Estimated by a model fitted to DFT

bcc Mo(100) deposited on tetragonal Mo2B(101) | ML-r2SCAN+rVV10 | work of separation: 5.59 J/m²
Ibam Ti6Ge5(010) on P6/mmm HfB2(10-11) | ML-r2SCAN+rVV10 | work of separation: 3.38 J/m²